Machine-learning estimates, not calculations

Compound; Space group; Case; Method; Remark; Result
diamond cubic Si; Fd-3m; nearest-neighbour configuration of an extra F atom between lattice sites and Cu at an interstitial site; ML-estimated HSE06; shallow levels aren't counted; E(+2/0) − E_VBM 0.27 eV
monoclinic HfO2; -; Sc_Hf-Ta_Hf pair; ML-HSE06; shallow levels aren't counted; distance of the +1/0 level below the conduction band 5.35 eV
SiC; -; interstitially diffusing In [0], 4H; estimated r2SCAN; -; rate-limiting migration barrier 1.92 eV
cubic diamond (C); -; K substituting for C and an empty C lattice site side by side; surrogate HSE06; -; neutral binding energy 10.2 eV
GaN; -; Y on interstitial sites, q = +3, wurtzite; ML-estimated r2SCAN; -; kinetic barrier to long-range diffusion 1.57 eV